formula, functional, remark, result
VN(100)/K2Te(111) stack, ML-r2SCAN+rVV10 with HSE06 band edges, this method failed a lab check, barrier height ΦBn 1.3 eV
Pb(001) on WB(112), ML-r2SCAN+rVV10, this method failed a lab check, reversible work per unit area to separate the interface into two free surfaces 1.5 J/m²